# Approximate values from a learned model for materials that may not exist

[ML-HSE06+SOC] GaAs/GaAs₁₋ₓSbₓ (x = 0.25) heterostructure grown on GaAs₀.₃₇₅P₀.₆₂₅(001) (remark: this method failed a lab check): valence band offset E_v(GaAs) − E_v(GaAs₀.₇₅Sb₀.₂₅) = -0.42 eV
[ML-HSE06+SOC] In₀.₄₃₇₅Ga₀.₅₆₂₅P₀.₈₇₅Sb₀.₁₂₅/Ge heterostructure grown on GaAs(110) (remark: this method failed a lab check): valence band offset E_v(In₀.₄₃₇₅Ga₀.₅₆₂₅P₀.₈₇₅Sb₀.₁₂₅) − E_v(Ge) = -0.62 eV
[ML-DFT-r2SCAN] glassy cobalt-calcium-zirconium-antimony (53 at.% Co, 26 at.% Ca, 9 at.% Zr and 12 at.% Sb) (remark: a learned potential made the glass): gravimetric density = 5.29 g/cm³
[ML-DFT-HSE06] NH₄CoGeS₄ (I-4, tetragonal): predicted bandgap energy = 2.52 eV